Surrogate-model predictions

estimated HSE06 run on monoclinic HfO2, nearest-neighbor pair of an extra, interstitial Co atom and substitutional Ba on the Hf sublattice finished: binding energy (Fermi level at mid-gap) = 1.26 eV